# Properties predicted by machine learning for real and hypothetical materials

1. AgO3Pt (P-1): ML-r²SCAN+rVV10 bulk modulus 130 GPa
2. RbK2VSe3S (Pnma): ML-r²SCAN+rVV10 bulk modulus 20.2 GPa
3. O7Ru2Sr2 (Cmc2_1): ML-r2SCAN meta-GGA bulk modulus 127 GPa
4. Al3NiRh2Ti2Zr (Amm2): ML-r2SCAN meta-GGA bulk modulus 165 GPa